Estimated by a model fitted to DFT

Within ML-estimated r2SCAN, Pd atom at an interstitial site carrying total charge +1 in θ-Al2O3 is found to have a rate-limiting migration barrier of 0.33 eV.
A complex of Cl in place of one C atom and a Cl_C substitution in 3C-SiC [F-43m] was studied in ML-HSE06 (remark: shallow levels aren't counted), where its +6/+4 level, VBM-referenced equals 0.26 eV.
Bi in interstitial configuration [+3] in polar orthorhombic HfO2 was studied in estimated r2SCAN, where its migration enthalpy equals 1.97 eV.